Compound, Symmetry, Functional, Shear modulus [GPa]
Sc2IrSi2, P4/mbm, ML-DFT-r2SCAN, 97